Surrogate-model predictions

formula	method	remark	result
Pt3Si(10-1) (C2/m)/La2TiO5(001) (Pnma) interface	ML-estimated r2SCAN+rVV10	this method failed a lab check: work of separation	work of interfacial separation 1.9 J/m²
P4/nmm Ta2Se(001) on P63/mmc Zr(0001)	ML-estimated r2SCAN+rVV10	-	work of interfacial separation 1.9 J/m²
Ba3V2O8(0001) (R-3m)/Ge2ON2(100) (Cmc2_1) interface	ML-estimated r2SCAN+rVV10	-	work of interfacial separation 0.7 J/m²
olivine-structured BeAl2O4(101)–CuPd(110) interface	ML-estimated r2SCAN+rVV10	this method failed a lab check: a work of adhesion's change between two substrates	work of separation (WoS) 1.3 J/m²